Estimates, from a fitted model

Columns: ML-estimated bandgap [eV]; ML-estimated thermal conductivity λ [W/(m K)]; ML-estimated polycrystalline Young's modulus [GPa]; ML-estimated bulk modulus B [GPa]; ML-estimated heat of formation [eV atom⁻¹]
ErScO₃ | 5.87 2.78 230 177 -3.94
Eu₀.₂₅Al₀.₇₅HO₂ | 3.56 5.2 187 119 -2.60
EuLiSe₄As | 1.32 0.97 35.4 32.0 -1.05
MnCl₁.₉₉I₀.₀₁ | 5.40 2.57 29.9 24.5 -1.59
Hf₀.₉Fe₀.₁O₂ | 3.91 4.39 235 203 -3.61
Bi₀.₉Y₀.₁CoO₃ | 1.61 2.73 128 104 -1.41
ErSe1.2H0.8 | 1.96 2.98 97 62 -1.58
Zr₀.₁₆Ti₀.₈₄S₃ | 1.11 2.95 65 46.4 -1.30
CaCoO₂ | 2.49 4.73 141 109 -2.25
NaBi₃F₁₀ | 4.64 0.76 62 52 -2.48
HoNi₀.₈₉₂₄Cu₀.₀₂₇₆Sb [F4̄3m, no. 216] | 0.18 2.74 142 99 -0.96
CuNbCl₂ | 1.40 2.05 64 53 -1.02
Fe₁.₀₆Te₀.₆₅Se₀.₃₅ [P4/nmm, no. 129] | 0.51 3.11 49.9 34.0 -0.21
InGa2Sb3 | 0.47 7.2 70 54 -0.18
KTi₀.₁₄W₁.₈₆O₆ | 3.22 2.23 112 91 -2.30
BaSr2TiB2S8 | 2.17 0.84 53 39.1 -1.58
ZnInGaTe₄ | 1.55 2.05 48.3 32.9 -0.47
BeGe₀.₉₆Si₀.₀₄N₂ [Pmc2₁, no. 26] | 4.80 29.6 355 212 -0.82
Sr2TlTaO6 | 2.97 1.98 160 142 -2.73
BaTmNiSe₃ | 1.31 1.23 71 52 -1.71
Ga₁.₄₈Cu₀.₅₂Se₂.₂ | 1.66 3.72 73 59 -0.67
P₁.₈As₀.₂Pt | 0.55 23.9 300 229 -0.73
YMg₄B₃O₁₀ | 6.64 3.65 168 137 -3.12
Ag₂HgGeS₄ | 1.82 0.51 46.1 55 -0.30